Estimates from a network trained on simulations (not simulated directly):

FeGe2O5 (Cmcm, orthorhombic) | ML-r²SCAN+U | second-order elastic constant C33 343 GPa
Bi4GeS10Te2 (P4_322, tetragonal) | ML-r²SCAN+rVV10 | second-order elastic constant C33 51 GPa